Properties predicted by machine learning for known or invented materials (not first-principles results)

We ran ML-HSE06 + SOC on InAs0.9375Sb0.0625/In0.25Ga0.75As0.4375Sb0.5625 (substrate: InAs0.6875P0.3125(001)) (remark: this method failed a lab check) and found that its hole barrier from the first layer into the second is -0.29 eV.
When Si0.4375Ge0.5Sn0.0625/Si0.71875Ge0.28125 (substrate: Si0.375Ge0.625(001)) is calculated with ML-HSE06 + SOC (remark: this method failed a lab check), the hole barrier from the first layer into the second is 0.28 eV.
We ran ML-HSE06 + SOC on In0.125Al0.875As/In0.6875Ga0.3125P on In0.36Ga0.64As(110) (remark: this method failed a lab check) and found that its hole barrier from the first layer into the second is 0.01 eV.
We ran ML-HSE06 + SOC on Si0.125Ge0.875/Ge0.9375Sn0.0625 (substrate: GaAs(110)) (remark: this method failed a lab check) and found that its hole barrier from the first layer into the second is -0.23 eV.
When Si0.5625Ge0.40625Sn0.03125/Si (substrate: Ge(001)) is calculated with ML-HSE06 + SOC (remark: this method failed a lab check), the hole barrier from the first layer into the second is 0.21 eV.
We ran ML-HSE06 + SOC on Ge/Si0.71875Ge0.28125 (substrate: Si0.71875Ge0.28125(001)) (remark: this method failed a lab check) and found that its hole barrier from the first layer into the second is 0.75 eV.
When Hg0.0625Mg0.9375S/MgS (substrate: GaAs(001)) is calculated with ML-HSE06 + SOC (remark: this method failed a lab check), the hole barrier from the first layer into the second is 0.27 eV.
We ran ML-HSE06 + SOC on CdS/Hg0.5625Zn0.4375S0.8125Te0.1875 (substrate: Al0.875Ga0.125Sb(001)) (remark: this method failed a lab check) and found that its hole barrier from the first layer into the second is -0.75 eV.
We ran ML-HSE06 + SOC on GaAs/AlP0.8125Sb0.1875 on GaAs(110) (remark: this method failed a lab check) and found that its hole barrier from the first layer into the second is 0.46 eV.
We ran ML-HSE06 + SOC on Zn0.5625Mg0.4375S0.8125Se0.1875/GaAs0.8125Sb0.1875 (substrate: GaAs(001)) (remark: this method failed a lab check) and found that its hole barrier from the first layer into the second is -2.02 eV.
When Hg0.375Zn0.625S/Ge (substrate: GaAs(001)) is calculated with ML-HSE06 + SOC (remark: this method failed a lab check), the hole barrier from the first layer into the second is -1.51 eV.
When In0.875Ga0.125As0.5Sb0.5/Al0.25Ga0.75Sb (substrate: In0.0625Ga0.9375Sb(001)) is calculated with ML-HSE06 + SOC (remark: this method failed a lab check), the hole barrier from the first layer into the second is -0.05 eV.